In place of calculations or measurements, all entries below give a machine-learned model's estimate of what the named method would yield. Some random noise has been added.

Next is the Ba-Al pair (BaSi–AlSi) in β-trisilicon tetranitride (#176), where ML-HSE puts the E_b for neutral defects (isolated defects minus complex) at -1.12 eV.
The binding energy (drop in energy from two distant neutral defects to one neutral pair) obtained with ML-HSE for the N adatom as a nearest neighbour of substitutional Mn on the W site in single-layer WSe2 is 0.9 eV.
The ML-HSE prediction for the association energy for neutral defects (> 0 is attractive) of S on O's site next to interstitial Nb in anatase TiO2 (I41/amd) is 0.4 eV.
Method: ML-HSE; property: binding energy (positive if they attract) (between neutral defects); structure: interstitial Co next to interstitial Zn in rutile GeO2 (P42/mnm); value: -0.4 eV.
The ML-HSE number for the pair binding energy (neutral charge states, negative if unbound) of a single Ni atom replacing Te adjacent to the C_Te substitutional defect in single-layer MoTe2 is about 1.52 eV.
For a system consisting of the vacancy–Fe complex (V_Ti–Fe_Ti) in anatase TiO₂, the ML-HSE binding energy (neutral defects, > 0 is attractive) is 0.7 eV.
Note on the W(Ti)–Sc(i) pair in tetragonal SrTiO3: Eb (neutral defects, positive means attraction) with ML-HSE is 1.4 eV.
Modelling interstitial Fe next to interstitial Pt in α-quartz SiO2 (P3221) with ML-HSE, one finds that the E_bind (energy released on pairing) for neutral pair from neutral constituents is 2.1 eV.
Within the ML-HSE approximation, the binding energy (positive if they attract) (between neutral defects) for the titanium-strontium pair ($\mathrm{Ti_{i}}$–$\mathrm{Sr_{In}}$) in In1 P1 takes the value 2.0 eV.
Entry for the nitrogen-barium pair (N_O–Ba_In) in cubic In₂O₃: ML-HSE binding energy (positive if they attract) (between neutral defects) = 0.5 eV.
Result for a vacancy of O next to interstitial S in bixbyite In2O3 (Ia-3), ML-HSE level, pairing energy for neutral pair from neutral constituents (energy cost of separating the pair): 4.9 eV.
Going by ML-HSE, the binding energy (positive if they attract) (between neutral defects) for a vacancy of N next to Ru on Al's site in wurtzite AlN (P63mc) should be about 2.14 eV.
The short answer is that the ML-HSE association energy (neutral pair from neutral constituents, energy cost of separating the pair) for interstitial O next to interstitial Ta in h-BN (P63/mmc) is 4.2 eV.
According to ML-HSE, the pairing energy for neutral pair from neutral constituents (isolated defects minus complex) for a Br-on-N substitution neighboring a W-on-B substitution in boron nitride (F-43m) equals -0.40 eV.
In the ML-HSE description of a Sc interstitial next to a Zr interstitial in anatase titania (I41/amd, No. 141), the pair binding energy (neutral defects, isolated defects minus complex) is about -0.4 eV.
